tetragonal CrGa$_2$Se$_4$ (No. 126), neutral Se-site vacancy (V$_\text{Se}$), Se-rich growth conditions / ML-r2SCAN meta-GGA / formation energy: 2.36 eV
rhombohedral ZnNiSb$_2$As$_2$O$_{12}$ (0001) surface (No. 166) / ML-r2SCAN meta-GGA / surface energy: 0.68 J/m2
FeSi-structured CoSi (110) covered by Pb (111) / ML-r2SCAN+rVV10 (remark: this method failed a lab check) / work of separation: 1.32 J/m²
AgPdSe (P-3) / ML-r2SCAN meta-GGA / formation energy: -0.19 eV/atom
orthorhombic FeSe$_2$ (101)/hexagonal CdSe (10$\bar{1}$0) / ML-r2SCAN+rVV10 (remark: this method failed a lab check) / work of separation: 0.50 J/m²
monoclinic LiAl$_{31}$Te$_{16}$S$_{32}$ (No. 8) / ML-r2SCAN+rVV10 / formation energy: -0.97 eV/atom
amorphous Si-Ta-Mg-O-N (cation ratio Si:Ta:Mg = 83:12:5, N/(N+O) = 0.39) / ML-r2SCAN meta-GGA (remark: a learned potential made the glass) / predicted gap with tail states: 2.45 eV
MgZrO3 (R-3), (0001) surface, from the bulk band edges / ML-r2SCAN meta-GGA / ionization energy: 6.07 eV
amorphous Tm0.6Ga0.4O1.5 on Si / ML-r2SCAN with hybrid band edges (remark: a learned potential made the glass; this method failed a lab check; 4f levels left out) / electron barrier: 0.94 eV
Tc5InHf2 (I4/mcm), (100) surface / ML-r2SCAN meta-GGA / work function: 4.11 eV
CsNaAs (Pnma), temperature: 300 / ML-r2SCAN+rVV10 / mean lattice thermal conductivity with one isotope of each element at 300 K by the Boltzmann equation in r2SCAN: 0.65 W/(m K)
In0.375Al0.625N/Al0.8125Ga0.1875N on GaN(10−10) / ML-HSE06 with spin–orbit coupling (remark: this method failed a lab check) / electron barrier from the first layer into the second: 1.25 eV